Compound; Symmetry; Functional; Predicted hydrostatic deformation potential of the lowest direct gap (dE/d ln V) [eV]
O6 Sc1 Tl1 Zn3; R3m; ML-r2SCAN; -2.17
Na2GdF5; Pnma; ML-r2SCAN; -2.01
Y4Hf3TaNb2Mo6O24; C2221; ML-r2SCAN; 0.75
Cs8Na2In2OS7; P1; ML-r2SCAN+rVV10; -3.26
Mg2 P2 Sn1 Te1; I-4m2; ML-r2SCAN+rVV10; -4.24
Ba2 Mg1 N2; Ibam; ML-r2SCAN; 1.30
Ga17 Ge3 S20 Se3; C2/m; ML-r2SCAN; 0.24
Cl10 Cs3 F2 Hf2 In1; Pnma; ML-r2SCAN+rVV10; 2.60